# Values estimated by a neural network for known or invented materials (not calculations)

Q: What does ML-HSE06 give for the (100) surface of Bi12TiO20 (I23) (from the bulk band edges)?
A: The ionization potential is 5.9 eV.

Task: estimate the ML-r2SCAN result for the (10-12) surface of ScFe6Ge6 (P6/mmm).
Answer: surface energy 1.5 J/m²

Task: estimate the ML-r2SCAN+rVV10 with HSE06 band edges result for a monoclinic MoO2(10-1)/triclinic In4Sn3O12(001) Schottky contact (remark: this method failed a lab check).
Answer: electron barrier -0.4 eV

Task: estimate the ML-r2SCAN result for Ni8Sc3Ge (#160).
Answer: plasma frequency 2.5 eV

Task: estimate the ML-HSE06+SOC result for the Ga0.5In0.5As/Ga0.875Al0.125As heterojunction on a (001) In0.25Al0.75As substrate (remark: this method failed a lab check).
Answer: hole barrier from the first layer into the second 0.1 eV

Q: What does ML-HSE06 give for the (112) surface plane of Mn8CaO16 (#2) (from the bulk band edges)?
A: The ionization potential is 7.3 eV.

Q: What does ML-r2SCAN give for the (101) surface of GdTa3Co6Ru (I4mm)?
A: The work function is 3.8 eV.

Task: estimate the ML-r2SCAN result for an isolated Ge solute atom in Hf (#194).
Answer: heat of solution from its element -0.6 eV

Task: estimate the ML-r2SCAN result for the point defect Va_O^{0} in Y2O4 (#157) (O-rich regime).
Answer: formation energy 1.0 eV

Q: What does ML-r2SCAN give for La2Ni4SnGe3 (P-4m2)?
A: The shear modulus is 49 GPa.

Q: What does ML-r2SCANh give for HgSn4Te2SeS2 (#156)?
A: The static dielectric constant is 78.

Q: What does ML-r2SCAN give for NdZnCoP2 (R-3m)?
A: The formation energy is -0.8 eV per atom.

Task: estimate the ML-r2SCAN+rVV10 with HSE06 band edges result for an AlB2-type ThNi2(0001)/tetragonal Sr2TiO4(110) Schottky contact (remark: this method failed a lab check).
Answer: electron barrier 0.1 eV

Q: What does ML-r2SCAN give for the (010) surface plane of Rh10Al45Ca3C2 (#12)?
A: The work function is 4.2 eV.

Q: What does ML-r2SCAN+rVV10 with HSE06 band edges give for TiN(001) on La2O3(0001) (A-type sesquioxide structure)?
A: The electron barrier is 1.3 eV.

Task: estimate the ML-r2SCAN result for BiInNi2Y2 (#160).
Answer: bulk modulus 85 GPa